According to ML-HSE06, CdTlSi₃Cl₉ (space group P1, No. 1) has a predicted bandgap of 4.1 eV.
According to ML-HSE06, AlCsH₂ (space group Cmcm, No. 63) has a high-frequency dielectric constant ε∞ of 4.6.